Surrogate-model predictions

Q: What does surrogate r2SCAN+rVV10 give for Pt(111) grown on BaS3(001) (remark: this method failed a lab check: work of separation)?
A: The work of interfacial separation is 1.45 J/m².

Task: estimate the surrogate r2SCAN+rVV10 result for BaZnO2(10-10) grown on trigonal La2O3(01-11).
Answer: work of interfacial separation 1.22 J/m²

Task: estimate the surrogate r2SCAN+rVV10 result for the La(001)–rock salt-structured VN(110) interface (remark: this method has passed no lab check, and failed one on pairs that react).
Answer: work of separation (WoS) 3.04 J/m²

Task: estimate the surrogate r2SCAN+rVV10 result for CaZn2P2(10-11) grown on tetragonal BaTiO3(100).
Answer: work of interfacial separation 1.27 J/m²

Q: What does surrogate r2SCAN+rVV10 give for SrSn(001) grown on MgSiN2(120) (remark: this method failed a lab check: work of separation)?
A: The work of interfacial separation is 1.36 J/m².

Q: What does surrogate r2SCAN+rVV10 give for Pm-3m HoTl(110) on I4/mcm Nb5Si3(101)?
A: The work of interfacial separation is 2.84 J/m².

Q: What does surrogate r2SCAN+rVV10 give for Cmcm TiSi2(021) on P-3m1 HfTe2(0001)?
A: The work of interfacial separation is 0.41 J/m².

Q: What does surrogate r2SCAN+rVV10 give for TaP(001) grown on SiO2(001) [I-42d] (remark: this method failed a lab check: work of separation)?
A: The work of interfacial separation is 3.19 J/m².

Q: What does surrogate r2SCAN+rVV10 give for LiPb(11-20) grown on Nb3Si(100)?
A: The work of interfacial separation is 2.09 J/m².

Q: What does surrogate r2SCAN+rVV10 give for Zr3Al3C5(0001) grown on ZrNi3(10-10)?
A: The work of interfacial separation is 3.43 J/m².

Q: What does surrogate r2SCAN+rVV10 give for NiAl(110) grown on Sc4C3(110) (remark: this method failed a lab check: work of separation)?
A: The work of interfacial separation is 1.79 J/m².

Task: estimate the surrogate r2SCAN+rVV10 result for Ni3Sn4(100) grown on hexagonal Co(0001).
Answer: work of interfacial separation 2.98 J/m²

Q: What does surrogate r2SCAN+rVV10 give for Pnnm PtGe2(010) on F-43m AlAs(100) (remark: this method failed a lab check: work of separation)?
A: The work of interfacial separation is 1.61 J/m².

Q: What does surrogate r2SCAN+rVV10 give for Mo2N(101) grown on Rb2Se(111) (remark: this method failed a lab check: work of separation)?
A: The work of interfacial separation is 0.5 J/m².

Q: What does surrogate r2SCAN+rVV10 give for HfN(100) grown on YbIn(110)?
A: The work of interfacial separation is 1.97 J/m².

Task: estimate the surrogate r2SCAN+rVV10 result for Ti2GaN(0001) grown on Gd2BiO2(103).
Answer: work of interfacial separation 3.18 J/m²